Properties predicted by machine learning for known or invented materials

- BaLa3Cu8O11 (Pm-3m): ML-r2SCAN magnetic moment 0.001 Bohr magnetons per atom
- C6H9ClN4O5 (P-1): ML-r2SCAN+rVV10 magnetic moment 0.000 Bohr magnetons per atom
- Na4W3UO14 (P-1): ML-r2SCAN+rVV10 magnetic moment 0.000 Bohr magnetons per atom
- MnP4O12 (Pbcn): ML-r2SCAN+U magnetic moment 0.022 Bohr magnetons per atom